Tl₃Pb₂PaS₆ in C2/m by ML-r2SCAN+rVV10 => CBM effective mass 10.0 m₀